Within ML-r2SCAN+U+rVV10, NbTiO4 (space group Pnc2, No. 30) (at 300 K) is found to have a lattice thermal conductivity κ_pure of isotopically pure material of 9 W m-1 K-1. amorphous Co69B12Fe11Nb8 was studied in ML-DFT (r2SCAN) (remark: a learned potential made the glass; the modulus is about 15% above a fully relaxed glass's), where its E equals 167 GPa. LaZr on amorphous HfO2 with 4.5 O/nm² between them was studied in ML-DFT (r2SCAN) (remark: a learned potential made the glass), where its work of adhesion Wad for rigid separation equals 3.5 J/m2. Within ML-r2SCAN+rVV10, a rhombohedral RbNdS2(10-11)/tetragonal Ba2OTe(001) junction (remark: this method failed a lab check) is found to have a work per unit area to separate the interface into two free surfaces of 0.3 J/m2. Within ML-r2SCAN+rVV10, Ge11H20Cl3NO3 (space group P21, No. 4) is found to have a mh of 4 m_0. an In0.25Ga0.75P0.375Sb0.625/InGaAs (In content 25%) heterostructure grown on AlP0.3125Sb0.6875(110) was studied in ML-HSE06 + spin-orbit coupling (remark: this method failed a lab check), where its CBO (In0.25Ga0.75As − In0.25Ga0.75P0.375Sb0.625) equals -0.7 eV. Within ML-DFT (r2SCAN), a pair of Pd_Ga and Ga_Pd antisite defects in GaPd4La (space group Cmmm, No. 65) (charge: 0) is found to have a close anti-site pair energy of 1.1 eV. Within ML-r2SCAN+rVV10, zirconium oxynitride glass (N/(N+O) = 0.74) (remark: a learned potential made the glass) is found to have an energy of formation of -2.2 eV/atom. Within ML-r2SCAN with HSE06 band edges, Mg on Lu's site in Lu2Ti4O11 (space group C2/c) (remark: further charges may be stable) is found to have an acceptor ionization energy (0/−) of 1.0 eV. Within ML-DFT (r2SCAN), InCuBaN2 (space group C2/m, No. 12) is found to have a conduction-band effective mass of 0.4 m_0. Cu2MgAsSe4 (space group I-42m) was studied in ML-DFT (r2SCAN), where its Drude plasma frequency equals 1.9 eV. a SrSnO3/NaSbO3 heterostructure grown on SrGeO3(001) was studied in an ML model of a dielectric-dependent hybrid + spin-orbit coupling (remark: this method failed a lab check), where its CBO (NaSbO3 − SrSnO3) equals -1.4 eV. InAsO3 (space group C2, No. 5) was studied in ML-r2SCAN+rVV10, where its formation enthalpy equals -1.6 eV/atom. a TaB contact on CdS(0001) was studied in ML-r2SCAN with HSE06 band edges (remark: this method failed a lab check), where its barrier height ΦBn equals -0.1 eV. HZnPO4 (space group I-4, No. 82) (at 300 K) was studied in ML-DFT (r2SCAN), where its lattice thermal conductivity κ_pure of isotopically pure material equals 4 W m-1 K-1. Within ML-DFT (r2SCAN), a GaIr3S6(01-12) slab (space group R3, No. 146) is found to have a surface energy per unit area of 0.9 J/m2.